Q: What does ML-HSE06 + spin-orbit coupling give for the junction between In0.625Ga0.375As0.9375Sb0.0625 and Al0.125Ga0.875As0.375Sb0.625, pseudomorphic on InAs(001) (remark: this method failed a lab check)?
A: The hole barrier from the first layer into the second is -0.27 eV.

Task: estimate the ML-HSE06 + spin-orbit coupling result for Ge0.875Sn0.125/Si0.6875Ge0.3125 on Si0.34375Ge0.65625(001) (remark: this method failed a lab check).
Answer: hole barrier from the first layer into the second 0.82 eV

Q: What does ML-HSE06 + spin-orbit coupling give for In0.1875Al0.125Ga0.6875N/In0.1875Al0.375Ga0.4375N on GaN(0001) (remark: this method failed a lab check)?
A: The hole barrier from the first layer into the second is 0.17 eV.

Task: estimate the ML-HSE06 + spin-orbit coupling result for the junction between Si1−xGex (x = 0.90625) and Si0.21875Ge0.6875Sn0.09375, pseudomorphic on Si0.34375Ge0.65625(001) (remark: this method failed a lab check).
Answer: hole barrier from the first layer into the second -0.09 eV

Task: estimate the ML-HSE06 + spin-orbit coupling result for the junction between In0.125Al0.5Ga0.375As0.25Sb0.75 and In0.1875Ga0.8125As0.0625P0.125Sb0.8125, pseudomorphic on InAs(001) (remark: this method failed a lab check).
Answer: hole barrier from the first layer into the second -0.23 eV

Q: What does ML-HSE06 + spin-orbit coupling give for the junction between Ge and Al0.1875Ga0.8125As0.9375Sb0.0625, pseudomorphic on Si(001) (remark: this method failed a lab check)?
A: The hole barrier from the first layer into the second is 0.59 eV.

Task: estimate the ML-HSE06 + spin-orbit coupling result for the junction between MgS0.25Se0.625Te0.125 and AlAs1−xSbx (x = 0.8125), pseudomorphic on InP(110) (remark: this method failed a lab check).
Answer: hole barrier from the first layer into the second -2.05 eV

Q: What does ML-HSE06 + spin-orbit coupling give for In0.75Al0.25As/AlAs0.375Sb0.625 on InP(001) (remark: this method failed a lab check)?
A: The hole barrier from the first layer into the second is -0.21 eV.

Task: estimate the ML-HSE06 + spin-orbit coupling result for the junction between GaSb and HgxCd1−xSe (x = 0.3125), pseudomorphic on InAs0.25P0.75(110) (remark: this method failed a lab check).
Answer: hole barrier from the first layer into the second 1.23 eV

Task: estimate the ML-HSE06 + spin-orbit coupling result for the junction between InxGa1−xN (x = 0.25) and AlxGa1−xN (x = 0.0625), pseudomorphic on InN(0001) (remark: this method failed a lab check).
Answer: hole barrier from the first layer into the second 0.10 eV

Q: What does ML-HSE06 + spin-orbit coupling give for Hg0.5Zn0.5S0.375Se0.625/Si0.9375Ge0.0625 on Si0.59Ge0.41(001) (remark: this method failed a lab check)?
A: The hole barrier from the first layer into the second is -0.25 eV.

Q: What does ML-HSE06 + spin-orbit coupling give for the junction between Si0.5625Ge0.3125Sn0.125 and AlxGa1−xAs (x = 0.5625), pseudomorphic on GaAs(110) (remark: this method failed a lab check)?
A: The hole barrier from the first layer into the second is 0.66 eV.